A fitted model's guesses for real and hypothetical materials.

According to ML-DFT (r2SCAN), Ac2Al6Zn18Pd3Rh15 (P4/mmm) has an interband ε2 (1.25 eV) of 28.8.

At the ML-DFT (r2SCAN) level, Ba2Pt4IrSn3 (P-4m2) shows an interband ε2 (1.25 eV) of 24.4.